| Crystal | Symmetry | System | Functional | Remark | Result |
|---|---|---|---|---|---|
| In2O(PO4) | P-1 | N on O's site | ML-r2SCAN with HSE06 band edges | further charges may be stable | transition level above valence band (+1/0) 0.73 eV |
| Ti₂CTe₂ (0001) surface | P-3m1 | - | ML-r2SCAN+rVV10 | - | surface energy 0.18 J/m2 |